* a-Y$_{0.7}$Hf$_{0.3}$O$_{1.65}$/monolayer WS$_{2}$ heterojunction: ML-r2SCAN with hybrid band edges (remark: a learned potential made the glass; this method failed a lab check) electron barrier height 2.98 eV
* a-Ta$_{0.7}$Ho$_{0.3}$O$_{2.2}$/GaAs heterojunction: ML-r2SCAN with hybrid band edges (remark: a learned potential made the glass; this method failed a lab check; 4f levels left out) electron barrier height 1.47 eV
* a-Zn$_{0.7}$Ga$_{0.3}$O$_{1.15}$/4H-SiC heterojunction: ML-r2SCAN with hybrid band edges (remark: a learned potential made the glass; this method failed a lab check) electron barrier height -1.57 eV
* a-Ta$_{0.5}$Ti$_{0.5}$O$_{1.64}$N$_{0.41}$/GaN heterojunction: ML-r2SCAN with hybrid band edges (remark: a learned potential made the glass; this method failed a lab check) electron barrier height 0.50 eV